At the ML-r²SCAN level, Y3CS2 in Immm, No. 71 shows an electron-phonon resistivity at 300 K of 23 μΩ-cm.
According to ML-r²SCAN+U, BaLaZnTiNi6 in C2 has a predicted band gap of 0.0 eV.
According to ML-r²SCAN, Rh alloyed with Ba (T = 400 K) has a grain boundary segregation free energy of -2.2 eV.
According to ML-r²SCAN+rVV10, C14H16P2O6Zn in P-1, No. 2 has an electron effective mass m* of 5 mₑ.
According to an ML model of the study of adsorption in HSE06 (starting from r²SCAN's structures), the (110) surface of Ge2ZnAl in Fm-3m has an E_ads(O) from HSE06 of -0.7 eV.
According to ML-HSE, BaEu2(PO4)2 in R-3m, No. 166 has a predicted band gap of 3.6 eV.
According to ML-r²SCAN, the (110) facet of Ag2HgGeSe4 in I-4, No. 82 has an adsorption energy of OH calculated with the r²SCAN functional of 0.7 eV.
At the ML-r²SCAN and HSE06 level, Hf2TiCu3O9 in P-1 shows a static dielectric constant of 24.
At the ML-r²SCAN level, MgCd(CO2)4·2H2O in C2/c shows an electron effective mass m* of 8 mₑ.
At the ML-r²SCAN level, Nb3Lu on amorphous HfO2 with 2 O/nm² between them (remark: a learned potential made the glass) shows an unrelaxed W_sep of 3.7 J m⁻².
According to an ML model of the study of a defect (r²SCAN+rVV10, against HSE06's band edges), the Li_i defect in HgGaSbTe in R3m, No. 160 (remark: further charges may be stable) has an energy of formation of the defect with the Fermi energy at the gap centre, in the growth limit that favours it of 0.4 eV.
According to ML-r²SCAN with hybrid band edges, Ge0.9Ba0.1O1.9 on 4H-SiC (remark: a learned potential made the glass; this method failed a lab check) has a conduction band offset (Ge0.9Ba0.1O1.9 relative to 4H-SiC) of 0.1 eV.
According to ML-r²SCAN on a learned potential's paths, iridium diffusion via vacancies in Ir2HgSb in I4/mmm, No. 139 (path: the easiest) has a diffusion barrier of 2.0 eV.
At the ML-r²SCAN+rVV10 level, Ni7Zn4Ge in Cmmm, No. 65 shows a predicted band gap of 0.0 eV.
According to ML-r²SCAN+rVV10, SnSb2Te4(0001) [R-3m]/calcium carbonate (0001) [R-3c] (remark: this method failed a lab check) has a work of separation per unit area of 0.2 J m⁻².
At the ML-r²SCAN level, AlW4Se8 in C2/m, No. 12 shows an ε∞ (r2SCAN) of 12.
At the ML-r²SCAN level, SbGa3In2 in Fmmm, No. 69 shows a predicted band gap of 0.0 eV.
According to ML-HSE, the (010) facet of BaCaSi2O6 in Ibam, No. 72 (from the bulk band edges) has an ionization energy of 7.3 eV.
According to ML-r²SCAN, Na50Nb28Ta22 metallic glass (remark: a learned potential made the glass) has a volumetric mass density of 5.1 g/cc.
At the ML-RPBE level, the (10-10) facet of SrIr6B4 in P6/mmm, No. 191 shows a RPBE adsorption energy of H of -0.8 eV.
According to ML-r²SCAN, the (110) surface of KMgBO3 in P213 has an ionization energy of 4.4 eV.
According to ML-r²SCAN, Al2InAg3Hg6S12 in Cm, No. 8 has a mh* of 1.1 mₑ.
At the ML-r²SCAN level, Ga4Mo3Mn in P4/mmm shows an E_f of -0.1 eV/atom.
At the ML-r²SCAN level, the (10-11) facet of Sc2PtRe3 in R-3m, No. 166 shows a WF of 3.2 eV.